ML estimates for known or invented materials (not first-principles results)

Formula & Symmetry & Functional & ΔE$_{f}$ [eV atom⁻¹] \\
\hline
In5C3 & P-1 & ML-DFT (r2SCAN) & 0.00 \\
triclinic C$_{17}$H$_{16}$BrNO$_{3}$S & P-1 & ML-r2SCAN+rVV10 & -0.14 \\